Q: What does ML-r²SCAN give for VW3As4 in Pmm2?
A: The solar absorptance α_s (opaque) is 48.4 %.

Task: estimate the ML-r²SCAN result for OTa4C8 in F-43m.
Answer: solar absorptance α_s (opaque) 47.8 %

Q: What does ML-r²SCAN give for Sc2AgGa3 in P4mm?
A: The solar absorptance α_s (opaque) is 41.5 %.

Task: estimate the ML-r2SCAN+rVV10 result for Ba₃Sr₈Bi₃As₃N₃ in P3m1.
Answer: solar absorptance α_s (opaque) 73.1 %

Task: estimate the ML-r²SCAN result for ThTl in P2/m.
Answer: solar absorptance α_s (opaque) 37.4 %

Q: What does ML-r²SCAN give for TiC₁₀ in Im3̄?
A: The solar absorptance α_s (opaque) is 56.1 %.

Task: estimate the ML-r²SCAN result for Mo₂Ru₃Ga in Cmcm.
Answer: solar absorptance α_s (opaque) 35.1 %

Q: What does ML-r²SCAN give for Ti₅Se₂As₂ in Cmce?
A: The solar absorptance α_s (opaque) is 45.1 %.

Q: What does ML-r²SCAN give for SrTiGa16C3 in P-3m1?
A: The solar absorptance α_s (opaque) is 36.8 %.

Task: estimate the ML-r²SCAN result for Sr3NiMo3Pd5Rh3 in Pc.
Answer: solar absorptance α_s (opaque) 40.1 %

Task: estimate the ML-r²SCAN result for MgGa₈RhAu₂ in Cmcm.
Answer: solar absorptance α_s (opaque) 28.2 %

Q: What does ML-r²SCAN give for Y₃Ni₂Cu₄ in C2/m?
A: The solar absorptance α_s (opaque) is 35.6 %.